{"compound": "Bi5Sb4S", "space_group": "I4/mmm, no. 139", "method": "ML-r2SCAN+rVV10", "B0 [GPa]": 54}
{"compound": "WNiBiNaO6", "space_group": "Pc, no. 7", "method": "ML-r2SCAN+U", "B0 [GPa]": 127}
{"compound": "AlPtLi2", "space_group": "F-43m, no. 216", "method": "ML-r2SCAN", "B0 [GPa]": 92}
{"compound": "AuIr3Ni2Al3Mg2Se", "space_group": "Fd-3m, no. 227", "method": "ML-r2SCAN", "B0 [GPa]": 158}
{"compound": "Ba2TiBe5Si3N10", "space_group": "P-1", "method": "ML-r2SCAN", "B0 [GPa]": 159}
{"compound": "ZrIn3Ir2Sr2", "space_group": "Cm, no. 8", "method": "ML-r2SCAN", "B0 [GPa]": 62}
{"compound": "CaYGa6", "space_group": "Pmm2", "method": "ML-r2SCAN", "B0 [GPa]": 63}
{"compound": "Ta14ScAs3C3O3", "space_group": "P4/mcc, no. 124", "method": "ML-r2SCAN", "B0 [GPa]": 206}